GeSi3S8 (P-4) by ML-HSE -> predicted electronic band gap 3.36 eV